{"formula": "Sr4Sn5Ge3", "sg": "P-6m2, No. 187", "case": "(20-21) face", "xc": "ML-r2SCAN", "surface energy per unit area [J m⁻²]": 0.46}
{"formula": "CoSi2", "sg": "P-1, No. 2", "case": "(010) face", "xc": "ML-r2SCAN", "surface energy per unit area [J m⁻²]": 1.79}
{"formula": "Y4GaBi", "sg": "C2/c", "case": "(001) surface", "xc": "ML-r2SCAN", "surface energy per unit area [J m⁻²]": 0.94}
{"formula": "MgBe2Cd2Te5", "sg": "I-4m2, No. 119", "case": "(001) face", "xc": "ML-r2SCAN", "surface energy per unit area [J m⁻²]": 0.44}
{"formula": "Zn4Ti3Si3O16", "sg": "P-1, No. 2", "case": "(110) face", "xc": "ML-r2SCAN", "surface energy per unit area [J m⁻²]": 0.91}
{"formula": "BeSiSb2", "sg": "P41212, No. 92", "case": "(100) face", "xc": "ML-r2SCAN", "surface energy per unit area [J m⁻²]": 0.58}
{"formula": "Li6AcSb3", "sg": "Immm, No. 71", "case": "(010) face", "xc": "ML-r2SCAN+rVV10", "surface energy per unit area [J m⁻²]": 0.65}
{"formula": "Sr2MoO4(SeO4)", "sg": "I-4, No. 82", "case": "(001) face", "xc": "ML-r2SCAN+rVV10", "surface energy per unit area [J m⁻²]": 0.63}